Machine-learning estimates, not calculations

With estimated HSE06, we obtain for the (Li_Zn + As_O) complex in ZnO (remark: shallow levels aren't counted) a (2+/1+) thermodynamic transition level above the valence band edge of 1.01 eV.